Machine-learning estimates, not calculations

Mo$_3$Si(100) on top of Nb$_3$S$_4$(10$\bar{1}$0)
functional: ML-predicted r2SCAN+rVV10
interface separation energy: 2.4 J m⁻²

NiMnSb(111) on top of Ti$_3$AlC(100)
functional: ML-predicted r2SCAN+rVV10
interface separation energy: 3.2 J m⁻²

TbZn(110) on top of GdAlO$_3$(110)
functional: ML-predicted r2SCAN+rVV10
remark: this method failed a lab check: work of separation
interface separation energy: 1.7 J m⁻²

Rh(100) on top of HfC(100)
functional: ML-predicted r2SCAN+rVV10
interface separation energy: 3.8 J m⁻²

Pm-3m LaSn3(100) on P63/m Nb3Se4(10-10)
functional: ML-predicted r2SCAN+rVV10
interface separation energy: 1.4 J m⁻²

P63/mmc Ru(0001) on R-3m LiPb(10-11)
functional: ML-predicted r2SCAN+rVV10
interface separation energy: 2.4 J m⁻²

P4/mbm Nb3Si2(100) on I4/m Hf5Te4(110)
functional: ML-predicted r2SCAN+rVV10
interface separation energy: 2 J m⁻²

Cmcm Nb2B3(111) on R-3m Bi(01-12)
functional: ML-predicted r2SCAN+rVV10
interface separation energy: 1.9 J m⁻²

Au(111) on top of Sr$_2$Ta$_2$O$_7$(010)
functional: ML-predicted r2SCAN+rVV10
remark: this method failed a lab check: work of separation
interface separation energy: 0.6 J m⁻²

LaPb$_3$(111) on top of Ta(110)
functional: ML-predicted r2SCAN+rVV10
interface separation energy: 2.6 J m⁻²

Hf$_5$Si$_3$(10$\bar{1}$0) on top of K(110)
functional: ML-predicted r2SCAN+rVV10
interface separation energy: 1 J m⁻²

Mg$_3$Sb$_2$(0001) on top of PbI$_2$(0001)
functional: ML-predicted r2SCAN+rVV10
interface separation energy: 0.3 J m⁻²

PdGa(110) on top of Li$_2$ZrF$_6$(20$\bar{2}$1)
functional: ML-predicted r2SCAN+rVV10
remark: this method failed a lab check: work of separation
interface separation energy: 0.2 J m⁻²

RuO$_2$(101) on top of Ta$_2$Te$_3$(20$\bar{1}$)
functional: ML-predicted r2SCAN+rVV10
interface separation energy: 0.5 J m⁻²

Fm-3m Co(100) on I4/mmm MoSi2(110)
functional: ML-predicted r2SCAN+rVV10
interface separation energy: 4.2 J m⁻²

InS(010) on top of GaO$_2$H(100)
functional: ML-predicted r2SCAN+rVV10
interface separation energy: 0.7 J m⁻²